Learned estimates of DFT results for possibly hypothetical materials:

[an ML model of the study of a defect (r²SCAN, against HSE06's band edges)] Al3Si5B2As5O30 (space group P212121, No. 19), Pt_Al (remark: further charges may be stable): ΔH_f of the defect at E_F = E_VBM + E_g/2 in its most favorable growth limit = 2.2 eV